The following values are all machine-learning estimates of the named functional's results, rather than calculations or measurements. Some random noise has been added.

In this work, the binding energy (isolated defects minus complex) for neutral pair from neutral constituents for interstitial Pd next to an Y substitutional on Hf (Pd_i–Y_Hf) in HfZrO4 (#7, alloy in an ordered configuration) at the ML-predicted HSE06 hybrid DFT level is about 5.21 eV.
System: B_i–Sb_O in α-quartz GeO2; functional: ML-predicted HSE06 hybrid DFT; binding energy (positive if they attract) (between neutral defects): about 3.13 eV.
For a defect pair of bismuth at the tellurium position and phosphorus at the tellurium position in CdTe, ML-predicted HSE06 hybrid DFT gives the pairing energy for neutral pair from neutral constituents (positive if bound) as about 0.1 eV.
Turning to niobium on the gallium site next to the oxygen interstitial in GaAs (gallium arsenide), the ML-predicted HSE06 hybrid DFT pairing energy for neutral defects (energy cost of separating the pair) amounts to about 2.35 eV.
ML-predicted HSE06 hybrid DFT | interstitial Ag next to interstitial Cr in rutile SnO2 (P42/mnm) | binding energy Eb (positive = bound) for neutral pair from neutral constituents | 0.4 eV
Modelling the complex formed by Sb replacing Al and Na replacing Al (Sb$_\text{Al}$–Na$_\text{Al}$) in theta-Al$_2$O$_3$ with ML-predicted HSE06 hybrid DFT, one finds that the pairing energy for neutral pair from neutral constituents (energy released on pairing) is about 7.1 eV.
Property: pairing energy (neutral defects, positive if bound); system: the bismuth–manganese complex (Bi_N–Mn_Ga) in gallium(III) nitride; ML-predicted HSE06 hybrid DFT value: 2.25 eV.
At the ML-predicted HSE06 hybrid DFT level, the association energy for neutral pair from neutral constituents (positive means attraction) for a Sc_i-P_Cd pair in CdTe (cadmium telluride) is about 2.76 eV.
The association energy (neutral pair from neutral constituents, positive means attraction) for an interstitial Mn atom complexed with an interstitial Zr atom in corundum (aluminum(III) oxide), according to ML-predicted HSE06 hybrid DFT, is 0.4 eV.
Going by ML-predicted HSE06 hybrid DFT, the binding energy Eb (neutral defects, energy released on pairing) for the complex formed by a Zn monovacancy and interstitial Cr (V_Zn–Cr_i) in ZnSe should be about 4.9 eV.
The neutral binding energy (referenced to the two isolated neutral defects, positive if pairing is favoured) for a pair of adjacent defects in ML MoS₂ comprising substitutional arsenic on the S site and an adsorbed platinum atom, according to ML-predicted HSE06 hybrid DFT, is 1.98 eV.
Within ML-predicted HSE06 hybrid DFT, the binding energy (positive if they attract) (between neutral defects) for the (Ag(B) + Mnᵢ) complex in c-BN comes to about 4.61 eV.
Our ML-predicted HSE06 hybrid DFT estimate of the binding energy (positive if they attract) (between neutral defects) for F on O's site next to Se on O's site in anatase TiO2 (I41/amd) is 0.19 eV.
Density functional theory with ML-predicted HSE06 hybrid DFT puts the binding energy (positive if they attract) (between neutral defects) for a vacancy of Al next to Pd on Al's site in rhombohedral LaAlO3 (R-3c) at 1.6 eV.
ML-predicted HSE06 hybrid DFT puts the association energy (neutral defects, positive if bound) for the Ru-Ag pair (Ru$_\text{i}$–Ag$_\text{Ge}$) in rutile GeO$_{2}$ (P4$_{2}$/mnm) at 3.65 eV.
